Estimates, from a fitted model

For each compound: ML-estimated elastic constant C11 [GPa]; ML-estimated thermal conductivity k [W/(m K)]; ML-estimated modulus of elasticity [gigapascals]
Co₃Ge | 281 25 182
Ti2Ge | 242 19 216
Ba(HS)₂ | 34.2 2.3 26.3
Y2Mg2Ge2O9 | 225 4.8 186
MgP | 112 3.6 93
Ba₃Sr₂ClF₉ | 98 1.5 68
SrMg₀.₂₂Ta₀.₇₈O₃ (Pm3̄m) | 270 2.5 214
LaSb₃Cl₁₈ | 16.2 0.77 13.0
Sr₃Sc₆Sb₂Te₉ | 83 1.2 65
MnPt₀.₉₅Rh₀.₀₅ | 281 37 230
VGe₂ | 260 10 252
La₂Pt₀.₇₆₉₈C₁.₇₉₆₂ (I4̄3d) | 134 2.0 95
CePt₁₃ | 306 29 173
Fe₀.₈Mn₀.₂ | 197 28 208
Ni₀.₄Os₀.₁₈Fe₀.₂₂B₀.₂ (Fm3̄m) | 333 11 271